Surrogate-model predictions

hexagonal CuS(0001) covered by cubic Cr3Si(100) / ML-estimated r²SCAN+rVV10 / work of separation: 3.38 J/m²
orthorhombic BiTaO4(010) covered by cubic Ti3InN(111) / ML-estimated r²SCAN+rVV10 (remark: this method failed a lab check: work of separation) / work of separation: 2.1 J/m²
V(110) in contact with LiTaO3(11−20) / ML-estimated r²SCAN+rVV10 (remark: this method failed a lab check: a work of adhesion's change between two substrates) / work of separation: 2.83 J/m²
trigonal BaMg2As2(0001) covered by cubic Cu(111) / ML-estimated r²SCAN+rVV10 (remark: this method failed a lab check: work of separation) / work of separation: 1.44 J/m²
cubic RuAl(100) covered by tetragonal V3B2(100) / ML-estimated r²SCAN+rVV10 / work of separation: 7.77 J/m²
rhombohedral BaSiF6(10-10) covered by tetragonal ZrSiSe(001) / ML-estimated r²SCAN+rVV10 (remark: this method failed a lab check: work of separation) / work of separation: 0.25 J/m²
tetragonal CuAlSe2(110) covered by rhombohedral Bi(0001) / ML-estimated r²SCAN+rVV10 (remark: this method failed a lab check: work of separation) / work of separation: 0.35 J/m²
tetragonal Pd4Se(100) covered by rhombohedral Zr3O(10-11) / ML-estimated r²SCAN+rVV10 / work of separation: 4.66 J/m²